Machine-learning estimates, not calculations

With ML-predicted r²SCAN+rVV10, we obtain for TiSi2(111) [Fddd]/L12 Ni3Si(110) a W_sep of 4.48 J/m².